Estimated by a model fitted to DFT

compound & method & remark & work of separation [J m-2] \\
\hline
Fm$\bar{3}$m LaSb(100)/Pm$\bar{3}$m ThRh$_{3}$(100) junction & ML-estimated r²SCAN+rVV10 & - & 3 \\
I4/mmm NbGa$_{3}$(101)/Fm$\bar{3}$m Yb(111) junction & ML-estimated r²SCAN+rVV10 & - & 2.5 \\
R$\bar{3}$m GeSb$_{2}$Te$_{4}$(0001)/F$\bar{4}$3m ZnS(110) junction & ML-estimated r²SCAN+rVV10 & - & 0.3 \\
Cm AlGa3N4(010) [wurtzite (11-20)] on Cmc21 Zn2PN3(100) & ML-estimated r²SCAN+rVV10 & - & 3.8 \\
P6$_{3}$/mmc Co(10$\bar{1}$1)/Fd$\bar{3}$m YNi$_{2}$(100) junction & ML-estimated r²SCAN+rVV10 & - & 3.5 \\
Im$\bar{3}$m Cr(110)/F$\bar{4}$3m InAs(110) junction & ML-estimated r²SCAN+rVV10 & this method failed a lab check: work of separation & 2.2 \\
P4/mmm MnIr(110)/Fd$\bar{3}$m Fe$_{3}$O$_{4}$(100) junction & ML-estimated r²SCAN+rVV10 & - & 2.8 \\
P4mm BaTiO$_{3}$(110)/Fm$\bar{3}$m CaO(100) junction & ML-estimated r²SCAN+rVV10 & - & 0.7 \\
Cmcm YGe(111)/P$\bar{6}$m2 LiPd(0001) junction & ML-estimated r²SCAN+rVV10 & - & 2.6 \\
I4/mmm OsAl$_{2}$(001)/P4/nmm AcOCl(001) junction & ML-estimated r²SCAN+rVV10 & - & 0.6 \\
P6$_{3}$/mcm Ta$_{5}$N$_{6}$(10$\bar{1}$0)/Im$\bar{3}$m W(110) junction & ML-estimated r²SCAN+rVV10 & - & 4.5 \\
P$\bar{4}$3n Ag$_{3}$PO$_{4}$(110)/F$\bar{4}$3m ScNiBi(110) junction & ML-estimated r²SCAN+rVV10 & - & 2 \\
P$\bar{3}$1m Ta$_{2}$N(0001)/Fm$\bar{3}$m Ni(111) junction & ML-estimated r²SCAN+rVV10 & - & 5.7 \\
Fm$\bar{3}$m Al(111)/Pm$\bar{3}$m PrMg(100) junction & ML-estimated r²SCAN+rVV10 & - & 2.1 \\
RuAl(110)/YPO$_{4}$(100) interface & ML-estimated r²SCAN+rVV10 & this method failed a lab check: a work of adhesion's change between two substrates & 0.8 \\
R-3m Y2C(0001) on Pm-3m ErMg(100) & ML-estimated r²SCAN+rVV10 & - & 2 \\